Compound & Functional & Remark & Electron barrier [eV] \\
\hline
orthorhombic HfGe$_{2}$(001)/tetragonal PrOBr(001) & ML-r2SCAN+rVV10 with HSE06 band edges & this method failed a lab check; 4f levels left out & 1.67 \\
cubic La(111)/tetragonal CuPN$_{2}$(110) & ML-r2SCAN+rVV10 with HSE06 band edges & this method failed a lab check & 1.92 \\
cubic PtSn$_{2}$(110)/monoclinic Lu$_{2}$WO$_{6}$(100) & ML-r2SCAN+rVV10 with HSE06 band edges & this method failed a lab check & 0.89 \\
cubic ThN(100)/4H SiC(11-20) & ML-r2SCAN+rVV10 with HSE06 band edges & this method failed a lab check & 1.84 \\
orthorhombic AuSn$_{4}$(010)/monoclinic Y$_{2}$GeO$_{5}$(20-1) & ML-r2SCAN+rVV10 with HSE06 band edges & this method failed a lab check & 1.87 \\
tetragonal NbPd$_{3}$(112)/cubic La$_{2}$Sn$_{2}$O$_{7}$(100) & ML-r2SCAN+rVV10 with HSE06 band edges & this method failed a lab check & 1.06 \\
tetragonal NbP(001)/orthorhombic Si$_{2}$CN$_{4}$(100) & ML-r2SCAN+rVV10 with HSE06 band edges & this method failed a lab check & 2.95 \\
Im-3m Fe(111) on I-42d CuAlS2(110) & ML-r2SCAN+rVV10 with HSE06 band edges & this method failed a lab check & 1.54 \\
tetragonal CoPt(101)/tetragonal SnF$_{4}$(001) & ML-r2SCAN+rVV10 with HSE06 band edges & this method failed a lab check & 0.10 \\
orthorhombic PdGe(101)/orthorhombic InSbS$_{3}$(001) & ML-r2SCAN+rVV10 with HSE06 band edges & this method failed a lab check & 0.42 \\
Cmcm Hf3AlN(021) on R3m InSe(0001) & ML-r2SCAN+rVV10 with HSE06 band edges & this method failed a lab check & 0.70 \\
hexagonal MoC(11-20)/orthorhombic Si$_{2}$N$_{2}$O(010) & ML-r2SCAN+rVV10 with HSE06 band edges & this method failed a lab check & 3.78 \\
Fm-3m VN(100) on P42/nmc HfO2(001) & ML-r2SCAN+rVV10 with HSE06 band edges & this method failed a lab check & 1.76 \\
hexagonal TaB$_{2}$(0001)/orthorhombic Ca$_{2}$Ge(100) & ML-r2SCAN+rVV10 with HSE06 band edges & this method failed a lab check & 0.48 \\
P6/mmm YSi2(10-10) on Pbam Pb3O4(100) & ML-r2SCAN+rVV10 with HSE06 band edges & this method failed a lab check & 0.08 \\
hexagonal Ti(10-11)/orthorhombic LaYO$_{3}$(100) & ML-r2SCAN+rVV10 with HSE06 band edges & this method failed a lab check & 1.60 \\
cubic Ag(111)/trigonal TiS$_{2}$(0001) & ML-r2SCAN+rVV10 with HSE06 band edges & this method failed a lab check & 0.25 \\
Pm-3m ZrRu(110) on Fm-3m PbSe(100) & ML-r2SCAN+rVV10 with HSE06 band edges & this method failed a lab check & -0.14 \\
hexagonal ZrNi$_{3}$(10-10)/SiO$_{2}$(101) (I-42d), lattice match 2 & ML-r2SCAN+rVV10 with HSE06 band edges & this method failed a lab check & 3.01 \\
cubic NiAl(111)/trigonal Hf$_{2}$N$_{2}$S(0001) & ML-r2SCAN+rVV10 with HSE06 band edges & this method failed a lab check & 0.08 \\
hexagonal LaZn$_{5}$(0001)/hexagonal WS$_{2}$(0001) & ML-r2SCAN+rVV10 with HSE06 band edges & this method failed a lab check & 0.50 \\
P21/m Pt6Si5(001) on P-31m CaSb2O6(10-12) & ML-r2SCAN+rVV10 with HSE06 band edges & this method failed a lab check & 0.68 \\
Pm-3m ThTe(110) on F-43m YNiBi(100) & ML-r2SCAN+rVV10 with HSE06 band edges & this method failed a lab check & 0.07 \\
hexagonal Co(0001)/orthorhombic TaVO$_{5}$(010) & ML-r2SCAN+rVV10 with HSE06 band edges & this method failed a lab check & 0.12 \\